Machine-learning estimates for possibly hypothetical materials (not calculations)

[ML-r2SCAN+rVV10 with HSE06 band edges] hexagonal WS2 (0001)/cubic Tl2PtCl6 (100) heterointerface: valence offset (film less substrate) = 1.45 eV
[ML-r2SCAN+rVV10 with HSE06 band edges] rhombohedral SnSb2Te4 (0001)/rhombohedral Sb2Te3 (0001) heterointerface: valence offset (film less substrate) = 0.08 eV
[ML-r2SCAN+rVV10 with HSE06 band edges] orthorhombic BaAu2P4 (001)/orthorhombic InVO4 (011) heterointerface: valence offset (film less substrate) = 3.26 eV
[ML-r2SCAN+rVV10 with HSE06 band edges] cubic ZrO2 (110)/palmierite-type Ba3P2O8 (0001) heterointerface: valence offset (film less substrate) = 0.86 eV
[ML-r2SCAN+rVV10 with HSE06 band edges] Fd-3m CoCr2O4(111) on P42/nmc ZrO2(100), fit 2: valence offset (film less substrate) = 1.68 eV
[ML-r2SCAN+rVV10 with HSE06 band edges] tetragonal BaSe3 (001)/tetragonal SrO2 (001) heterointerface: valence offset (film less substrate) = -0.15 eV
[ML-r2SCAN+rVV10 with HSE06 band edges] orthorhombic ScAlN2 (100) [wurtzite (11-20)]/cubic BaS (100) heterointerface: valence offset (film less substrate) = 0.63 eV
[ML-r2SCAN+rVV10 with HSE06 band edges] rhombohedral NaLuS2 (10-14)/cubic PbTe (100) heterointerface: valence offset (film less substrate) = -1.35 eV